Output of a DFT surrogate for known or invented materials:

| Crystal | Theory | Remark | Electron injection barrier [eV] |
|---|---|---|---|
| Im-3m V(110) on P-3m1 SrMg2Sb2(0001), fit 2 | ML-r2SCAN+rVV10 with HSE06 band edges | this method failed a lab check | 0.15 |
| R-3m HgIn(01-12) on top of Cc Cu2GeSe3(010) | ML-r2SCAN+rVV10 with HSE06 band edges | this method failed a lab check | 0.02 |
| P6_3/mmc Co(10-11) on top of R-3m SnSb2Te4(0001) | ML-r2SCAN+rVV10 with HSE06 band edges | this method failed a lab check | -0.15 |
| Fm-3m HfN(100) on top of P4/nmm WO3(001) | ML-r2SCAN+rVV10 with HSE06 band edges | this method failed a lab check | -0.89 |
| Fm-3m Ir(100) on top of Fm-3m CaO(100), lattice match 2 | ML-r2SCAN+rVV10 with HSE06 band edges | this method failed a lab check | 2.81 |
| I41/amd Sn(110) on P212121 GeF2(101) | ML-r2SCAN+rVV10 with HSE06 band edges | this method failed a lab check | 2.32 |
| Fm-3m Co2MnSn(100) on top of P4_2/mnm TiO2(110) | ML-r2SCAN+rVV10 with HSE06 band edges | this method failed a lab check | 0.49 |
| Fm-3m ScSb(100) on Cmcm Sr2Ta2O7(010) | ML-r2SCAN+rVV10 with HSE06 band edges | this method failed a lab check | 0.07 |
| Cmcm ScSi(010) on top of Fm-3m BaS(100) | ML-r2SCAN+rVV10 with HSE06 band edges | this method failed a lab check | 0.18 |
| Fm-3m Ag(111) on R-3m RbLaS2(0001) | ML-r2SCAN+rVV10 with HSE06 band edges | this method failed a lab check | 3.08 |
| I4/mmm WSi2(110) on top of F-43m BeTe(100) | ML-r2SCAN+rVV10 with HSE06 band edges | this method failed a lab check | 1.83 |
| Pm-3m TmIn3(110) on top of I4mm BaSrTi2O6(100) [perovskite (110)] | ML-r2SCAN+rVV10 with HSE06 band edges | this method failed a lab check; 4f levels left out | 0.06 |
| Im-3m Ta(110) on R-3m Bi2Te3(0001) | ML-r2SCAN+rVV10 with HSE06 band edges | this method failed a lab check | -0.62 |
| Pnma SrRuO3(010) on top of F-43m LiZnP(110) | ML-r2SCAN+rVV10 with HSE06 band edges | this method failed a lab check | 1.32 |
| P6_3/mmc C(0001) on top of Pbcm PbO(100), lattice match 2 | ML-r2SCAN+rVV10 with HSE06 band edges | this method failed a lab check | 1.74 |
| Cmcm Pd3Te2(010) on top of R-3m KNdS2(10-14) | ML-r2SCAN+rVV10 with HSE06 band edges | this method failed a lab check; 4f levels left out | 1.29 |